ML-r2SCAN+rVV10 gives RbGaP2S7 (space group C2) a formation energy of -0.65 eV/atom.